Estimated by a model fitted to DFT

ferroelectric orthorhombic HfO2, Li on Hf's site next to Sc on Hf's site / estimated HSE06 (remark: shallow levels aren't counted) / 0/-1 thermodynamic level below the CBM: 4.95 eV